The ML-estimated Young's modulus shown by Ti3Si0.95Ge0.05C2 is 332 GPa.
At room temperature the ML-estimated modulus of elasticity of Rh4Sb9.1Si2.9 is approximately 144 GPa.
Yes — the room-temperature ML-estimated Young modulus of the Pd-Ni-Zn compound Pd₀.₄Ni₁.₆Zn₁₁ (I4̄3m) is 139 GPa.
the hafnium zirconium molybdenum carbide HfZrMoC₃: ML-estimated Young's modulus = 617 GPa
Assume the ML-estimated Young's modulus of the sodium gallium neodymium oxide Na₃GaNd₂O₆ (space group P1̄) is 103 GPa.
The ML-estimated Young's modulus of the titanium chromium nitride Ti₀.₁Cr₀.₉N is usually quoted as 411 GPa.